Estimated by a model fitted to DFT

Crystal	Space group	Case	Theory	Remark	+1/0 transition level relative to the CBM (downward) [eV]
monoclinic HfO2	P21/c	P on O's site next to W on Hf's site	ML-HSE06	shallow levels aren't counted	2.32